Approximate values from a learned model for materials that may not exist

Crystal & Space group & Method & Result \\
\hline
monoclinic BaGa$_{4}$PdSe$_{6}$S$_{2}$ & #12 & ML-r²SCAN & ε$_{elec}$ from r2SCAN 6.36 \\
hexagonal Ta$_{6}$Ti$_{8}$Mn$_{2}$Cd$_{3}$O$_{38}$ & #173 & ML-HSE & clamped-ion dielectric permittivity ε(∞) 5.17 \\
La2Ti4Te11 & C2/c & ML-r²SCAN & clamped-ion dielectric permittivity ε(∞) 17.3 \\
tetragonal CsZn₄P₃ & No. 123 & ML-r²SCAN & clamped-ion dielectric permittivity ε(∞) 8.6 \\
orthorhombic K$_{2}$CsAlAs$_{2}$ & #72 & ML-r2SCAN and r2SCAN+rVV10 & clamped-ion dielectric permittivity ε(∞) 5.88 \\
trigonal K$_{2}$Pb$_{2}$Ge$_{2}$O$_{7}$ & #147 & ML-HSE & clamped-ion dielectric permittivity ε(∞) 3.34 \\
monoclinic Rb$_{4}$La$_{3}$BiS$_{8}$ & #10 & ML-r2SCAN and r2SCAN+rVV10 & clamped-ion dielectric permittivity ε(∞) 4.91 \\
triclinic Sr$_{2}$CaMg$_{2}$RhN$_{6}$F$_{8}$ & #2 & ML-PBEsol+U & clamped-ion dielectric permittivity ε(∞) 3.17 \\
PbCo6F14 & P-1 & ML-r2SCAN+U and HSE06 & clamped-ion dielectric permittivity ε(∞) 2.56 \\
orthorhombic MgZn$_{2}$Te$_{3}$ & #44 & ML-r²SCAN & ε$_{elec}$ from r2SCAN 6.66 \\
tetragonal Sr$_{2}$Ca$_{3}$Zn$_{15}$S$_{20}$ & #139 & ML-HSE & clamped-ion dielectric permittivity ε(∞) 5.21 \\
SrMgCdP2 & P21/m & ML-r²SCAN & clamped-ion dielectric permittivity ε(∞) 8.1 \\
tetragonal Cd$_{3}$CoFe$_{8}$O$_{16}$ & #115 & ML-HSE & clamped-ion dielectric permittivity ε(∞) 4.89 \\
orthorhombic Ba$_{2}$LuHfHO$_{5}$ & #26 & ML-HSE & clamped-ion dielectric permittivity ε(∞) 3.98 \\
C5H6N2 & P212121 & ML-r²SCAN & ε$_{elec}$ from r2SCAN 2.74 \\
cubic KLiBaSrH$_{6}$ & #216 & ML-r²SCAN & ε$_{elec}$ from r2SCAN 3.64 \\
monoclinic Ge$_{6}$H$_{6}$Y$_{2}$O$_{6}$ & #12 & ML-r2SCAN and r2SCAN+rVV10 & clamped-ion dielectric permittivity ε(∞) 4.95 \\
rhombohedral Pb$_{5}$O$_{6}$ & #161 & ML-r²SCAN & clamped-ion dielectric permittivity ε(∞) 6.13 \\
AuScS2 & Pnma & ML-HSEsol & clamped-ion dielectric permittivity ε(∞) 7.28 \\
rhombohedral Y$_{3}$ScSe$_{6}$ & #148 & ML-r²SCAN & ε$_{elec}$ from r2SCAN 6.44 \\
trigonal Ac$_{6}$RhO$_{12}$ & #154 & ML-HSE & clamped-ion dielectric permittivity ε(∞) 5.00 \\
orthorhombic Na$_{3}$InV$_{2}$O$_{8}$ & #58 & ML-r²SCAN & clamped-ion dielectric permittivity ε(∞) 3.24 \\
CuZnGaS3 & C2221 & ML-HSE & clamped-ion dielectric permittivity ε(∞) 5.91 \\
tetragonal KTlRe$_{2}$O$_{8}$ & #82 & ML-r2SCAN+U & clamped-ion dielectric permittivity ε(∞) 3.22 \\
tetragonal Sc$_{8}$MoW$_{3}$N$_{16}$ & #139 & ML-r²SCAN & ε$_{elec}$ from r2SCAN 10.3 \\
monoclinic Sb$_{10}$Mo$_{3}$Se$_{18}$S$_{6}$ & #4 & ML-HSE & clamped-ion dielectric permittivity ε(∞) 10.7 \\
BiYSe2S & R3m & ML-r2SCAN and r2SCAN+rVV10 & clamped-ion dielectric permittivity ε(∞) 9.0 \\
orthorhombic Pb$_{5}$Bi$_{2}$O$_{10}$ & #36 & ML-PBEsol+U & clamped-ion dielectric permittivity ε(∞) 6.86 \\
PtSnO4 & I41md & ML-r²SCAN & clamped-ion dielectric permittivity ε(∞) 6.43 \\
Na6Er2RuO8 & Immm & ML-r²SCAN & clamped-ion dielectric permittivity ε(∞) 3.83 \\
rhombohedral Fr$_{2}$KV$_{3}$F$_{12}$ & #148 & ML-r2SCAN+U and HSE06 & clamped-ion dielectric permittivity ε(∞) 2.27 \\
Ba2CrRuO6 & P-3m1 & ML-HSE & clamped-ion dielectric permittivity ε(∞) 5.57 \\